These calculated values have been blurred a little, so none is exact.

The approximate HSE06 hybrid DFT prediction for the (-/0) defect level below the bottom of the conduction band of the (Va_In–Mg_In) defect complex in c-indium(III) oxide is about 1.0 eV.
For the energy at the Ge site in the second atomic layer of Si0.5Ge0.5 relative to the main interface site of the Si0.5Ge0.5/Si(001) heterostructure with an interfacial Ge or Si atom replaced by Mg (incorporated dose: 1.69x10^14 at/cm2) (remark: the alloy is an ordered stand-in), approximate HSE06 hybrid DFT yields about 0.13 eV.
For a system consisting of the BaTiO3/SrSn0.75Hf0.25O3 heterojunction, strained to BaTiO3 (001), the approximate dielectric-dependent hybrid + SOC valence band offset Ev(BaTiO3) − Ev(SrHf0.25Sn0.75O3) is about 0.74 eV.
The conduction band offset Ec(Al0.4375Ga0.5625As) − Ec(In0.375Ga0.625As0.5P0.5) for the In0.375Ga0.625As0.5P0.5/Ga0.5625Al0.4375As heterojunction, strained to GaAs (110), according to approximate HSE06 + SOC, is about 0.09 eV.
If approximate r2SCAN+rVV10 with HSE06 band edges is used for Fm-3m LiCl(100) on Pm-3m KMgF3(100), the resulting valence band offset Ev(LiCl) − Ev(KMgF3) is 2.06 eV.
For B dissolved in Co (hcp) at 500 K, we find the approximate r2SCAN meta-GGA segregation energy at the most favorable site to be -1.13 eV.
